Surrogate-model predictions for possibly hypothetical materials (not simulated directly).

At the ML-r2SCAN+U level, a neutral vanadium vacancy in trirutile O6Ta2V (vanadium-rich environment) shows a formation energy of 2.01 eV.